# Machine-learning estimates for materials that may not exist (not simulated directly)

Within ML-r²SCAN+rVV10, amorphous boron silicon oxynitride (Si/(B+Si) = 0.28, N/(N+O) = 0.93) (remark: a learned potential made the glass) is found to have a formation energy of -1.2 eV/atom. Within ML-r²SCAN+rVV10 with HSE06 band edges, BaF2 (111) (fluorite structure) covered by Ag (111) is found to have an electron Schottky barrier of 3.6 eV. Within ML-r²SCAN, Li in the Cu matrix (T = 900 K) is found to have a grain boundary segregation free energy of -0.2 eV. Within ML-r²SCAN, Co0.69B0.23Si0.08 metallic glass (remark: a learned potential made the glass; the modulus is about 15% above a fully relaxed glass's) is found to have an elastic modulus of 193 GPa.